{"formula": "Cs6PuIrF14", "sg": "Cm", "xc": "ML-r2SCAN shifted to the HSE06 gap", "estimated optical absorption onset relative to E_g [eV]": 1.538}
{"formula": "monoclinic Sr2SiS4", "sg": "P2_1", "xc": "ML-r2SCAN shifted to the HSE06 gap", "estimated optical absorption onset relative to E_g [eV]": 0.352}
{"formula": "monoclinic sodium lithium uranium sulfide (NaLiUS3)", "sg": "P2_1/m", "xc": "ML-r2SCAN shifted to the HSE06 gap", "estimated optical absorption onset relative to E_g [eV]": 0.106}
{"formula": "C14F11RbO4", "sg": "C2/c", "xc": "ML-r2SCAN+rVV10 shifted to the HSE06 gap", "estimated optical absorption onset relative to E_g [eV]": 0.056}
{"formula": "orthorhombic La2Bi6Te2SO16", "sg": "Pbcm", "xc": "ML-r2SCAN shifted to the HSE06 gap", "estimated optical absorption onset relative to E_g [eV]": 0.371}
{"formula": "InAgTe4Mo2Br2", "sg": "Pca21", "xc": "ML-r2SCAN+rVV10 shifted to the HSE06 gap", "estimated optical absorption onset relative to E_g [eV]": 0.250}
{"formula": "BaTa2O6", "sg": "Fm-3m", "xc": "ML-r2SCAN shifted to the HSE06 gap", "estimated optical absorption onset relative to E_g [eV]": 0.519}
{"formula": "monoclinic Cs4CaBeSn4O8", "sg": "C2/m", "xc": "ML-r2SCAN+rVV10 shifted to the HSE06 gap", "estimated optical absorption onset relative to E_g [eV]": 0.195}
{"formula": "triclinic NaIn3(H2PO3)6(HPO3)2", "sg": "P-1", "xc": "ML-r2SCAN shifted to the HSE06 gap", "estimated optical absorption onset relative to E_g [eV]": 0.168}
{"formula": "triclinic strontium hafnium oxide (SrHf15O31)", "sg": "P1", "xc": "ML-r2SCAN shifted to the HSE06 gap", "estimated optical absorption onset relative to E_g [eV]": 0.208}
{"formula": "orthorhombic Ga2Te2S", "sg": "Immm", "xc": "ML-r2SCAN+rVV10 shifted to the HSE06 gap", "estimated optical absorption onset relative to E_g [eV]": 0.498}
{"formula": "Be2NiPuO8", "sg": "Cmmm", "xc": "ML-r2SCAN+U shifted to the HSE06 gap", "estimated optical absorption onset relative to E_g [eV]": 0.181}
{"formula": "K3Li2Pt2F13", "sg": "P-6", "xc": "ML-r2SCAN shifted to the HSE06 gap", "estimated optical absorption onset relative to E_g [eV]": 0.156}
{"formula": "C16H15NO3Se", "sg": "P-1", "xc": "ML-r2SCAN+rVV10 shifted to the HSE06 gap", "estimated optical absorption onset relative to E_g [eV]": 0.051}
{"formula": "tetragonal AgC6NF4", "sg": "P4_2/mnm", "xc": "ML-r2SCAN+rVV10 shifted to the HSE06 gap", "estimated optical absorption onset relative to E_g [eV]": 0.246}
{"formula": "monoclinic potassium aluminum lanthanum oxide (K3AlLa4O9)", "sg": "P2_1/m", "xc": "ML-r2SCAN shifted to the HSE06 gap", "estimated optical absorption onset relative to E_g [eV]": 0.425}
{"formula": "tetragonal cesium perrhenate", "sg": "I4_1/a", "xc": "ML-r2SCAN shifted to the HSE06 gap", "estimated optical absorption onset relative to E_g [eV]": 0.053}
{"formula": "Li6Ca2ZrSn2O11", "sg": "P-1", "xc": "ML-r2SCAN shifted to the HSE06 gap", "estimated optical absorption onset relative to E_g [eV]": 0.201}
{"formula": "monoclinic cesium tetraiodogallate (CsGaI4)", "sg": "P2_1/c", "xc": "ML-r2SCAN+rVV10 shifted to the HSE06 gap", "estimated optical absorption onset relative to E_g [eV]": 0.097}
{"formula": "trigonal strontium uranium niobium oxide (SrUNbO6)", "sg": "P-31c", "xc": "ML-r2SCAN+U shifted to the HSE06 gap", "estimated optical absorption onset relative to E_g [eV]": 0.674}
{"formula": "tetragonal francium manganese bromide (Fr3MnBr5)", "sg": "I4/mcm", "xc": "ML-r2SCAN+U+rVV10 shifted to the HSE06 gap", "estimated optical absorption onset relative to E_g [eV]": 0.129}
{"formula": "monoclinic Sr7Si2SnAs8", "sg": "P2_1/c", "xc": "ML-r2SCAN+rVV10 shifted to the HSE06 gap", "estimated optical absorption onset relative to E_g [eV]": 0.205}
{"formula": "rhombohedral tin iridium sulfide (Sn3Ir2S3)", "sg": "R-3", "xc": "ML-r2SCAN shifted to the HSE06 gap", "estimated optical absorption onset relative to E_g [eV]": 0.172}
{"formula": "tetragonal Cr2GaP3O12", "sg": "P-4", "xc": "ML-r2SCAN+U shifted to the HSE06 gap", "estimated optical absorption onset relative to E_g [eV]": 0.073}
{"formula": "triclinic C2H6N4S", "sg": "P-1", "xc": "ML-r2SCAN+rVV10 shifted to the HSE06 gap", "estimated optical absorption onset relative to E_g [eV]": 0.094}
{"formula": "orthorhombic cadmium beryllium telluride (CdBe2Te3)", "sg": "Fdd2", "xc": "ML-r2SCAN shifted to the HSE06 gap + spin-orbit coupling", "estimated optical absorption onset relative to E_g [eV]": 0.497}
{"formula": "RbCu4CaV3O13", "sg": "P21/m", "xc": "ML-r2SCAN shifted to the HSE06 gap", "estimated optical absorption onset relative to E_g [eV]": 0.063}
{"formula": "monoclinic CsSnBrF2", "sg": "P2_1/m", "xc": "ML-r2SCAN+rVV10 shifted to the HSE06 gap", "estimated optical absorption onset relative to E_g [eV]": 0.159}
{"formula": "Cs7NdU7Ta8O46", "sg": "Immm", "xc": "ML-r2SCAN shifted to the HSE06 gap", "remark": "4f levels left out", "estimated optical absorption onset relative to E_g [eV]": 0.430}
{"formula": "tetragonal InAsSe4", "sg": "I-4", "xc": "ML-r2SCAN+rVV10 shifted to the HSE06 gap", "estimated optical absorption onset relative to E_g [eV]": 0.380}
{"formula": "orthorhombic potassium zirconium selenide (K2ZrSe3)", "sg": "Cmce", "xc": "ML-r2SCAN shifted to the HSE06 gap", "estimated optical absorption onset relative to E_g [eV]": 0.083}
{"formula": "hexagonal caesium cadmium chloride (CsCdCl3)", "sg": "P6_3/mmc", "xc": "ML-r2SCAN+rVV10 shifted to the HSE06 gap", "estimated optical absorption onset relative to E_g [eV]": 0.327}